Estimates, from a fitted model

ML-estimated stiffness coefficient C44 [GPa]
Ni6Ag23, 49.9
Mn5Al24, 70